# Estimates from a network trained on simulations for real and hypothetical materials (not calculations)

Ca$_2$AgNi$_3$Sb$_4$ [P-4m2] by ML-r2SCAN => ε$_2$^inter(0.5 eV) 67
HfTaC4 [Fmmm] by ML-r2SCAN => ε$_2$^inter(0.5 eV) 33.0
CrCoIr$_6$ [P4/mmm] by ML-r2SCAN => ε$_2$^inter(0.5 eV) 120
Tl$_2$IrPdP$_2$O$_2$ [P-4m2] by ML-r2SCAN => ε$_2$^inter(0.5 eV) 11.1
W$_3$Ge [Pm-3n] by ML-r2SCAN => ε$_2$^inter(0.5 eV) 41.7
TaW$_{14}$Al [Cmmm] by ML-r2SCAN => ε$_2$^inter(0.5 eV) 74
Ge$_2$Te$_5$ [R-3m] by ML-r²SCAN+rVV10 => ε$_2$^inter(0.5 eV) 121
Sr$_2$TbMg$_{13}$Au$_4$ [R3m] by ML-r2SCAN => ε$_2$^inter(0.5 eV) 136
BaSrGaGe [P2$_1$] by ML-r²SCAN+rVV10 => ε$_2$^inter(0.5 eV) 8.0
Hf$_3$Mg [P4/mmm] by ML-r2SCAN => ε$_2$^inter(0.5 eV) 53
Hf$_5$Zr$_5$Ga$_2$PdRu$_7$ [P-42m] by ML-r2SCAN => ε$_2$^inter(0.5 eV) 53
TiRe [P63/mmc] by ML-r2SCAN => ε$_2$^inter(0.5 eV) 52
Y2CrSnAs [P21/m] by ML-r2SCAN => ε$_2$^inter(0.5 eV) 19.8
OAs$_3$ [Pmmn] by ML-r2SCAN => ε$_2$^inter(0.5 eV) 5.8
Hf3MoNi2 [P4/mmm] by ML-r2SCAN => ε$_2$^inter(0.5 eV) 85
Nb$_2$WMn [P4/mmm] by ML-r2SCAN => ε$_2$^inter(0.5 eV) 73
ordered Mg$_{0.75}$Zn$_{0.25}$Ti$_3$O [Fddd] by ML-r2SCAN => ε$_2$^inter(0.5 eV) 55
Hf$_8$NbMoRu$_{10}$ [P4/mmm] by ML-r2SCAN => ε$_2$^inter(0.5 eV) 59
Ba$_2$MgAg$_3$Bi$_4$ [P-4m2] by ML-r²SCAN+rVV10 => ε$_2$^inter(0.5 eV) 11.7
Ca$_2$V$_{14}$In$_5$Ag$_4$Mo$_4$ [P4/mmm] by ML-r2SCAN => ε$_2$^inter(0.5 eV) 53
Ce$_8$Y$_7$HfAg$_{16}$ [C2/m] by ML-r2SCAN => ε$_2$^inter(0.5 eV) 83
Ga2Sr3 [P-3m1] by ML-r2SCAN => ε$_2$^inter(0.5 eV) 30.7
YCu$_2$Si$_2$ [P4/nmm] by ML-r2SCAN => ε$_2$^inter(0.5 eV) 43.7
MoPdPt$_6$ [P-6m2] by ML-r2SCAN => ε$_2$^inter(0.5 eV) 162
Hf$_2$TiMnCu$_2$Al$_3$ [I4/mmm] by ML-r2SCAN => ε$_2$^inter(0.5 eV) 50
YGeAgIn [F-43m] by ML-r2SCAN => ε$_2$^inter(0.5 eV) 45.5
Y$_4$ZrIn [Pmmm] by ML-r2SCAN => ε$_2$^inter(0.5 eV) 59
BaSnGeIrRh [I4/mmm] by ML-r2SCAN => ε$_2$^inter(0.5 eV) 19.5
ordered La$_2$MgAl$_{2.25}$In$_{0.75}$Pt$_4$ [P4/nmm] by ML-r2SCAN => ε$_2$^inter(0.5 eV) 89
Cu$_{27}$B$_3$Ir$_6$Pt$_3$Rh$_7$ [Imma] by ML-r2SCAN => ε$_2$^inter(0.5 eV) 119
Ca$_2$CoMgSb [P4/mmm] by ML-r²SCAN+rVV10 => ε$_2$^inter(0.5 eV) 13.3
HfNb2Ge [P312] by ML-r2SCAN => ε$_2$^inter(0.5 eV) 75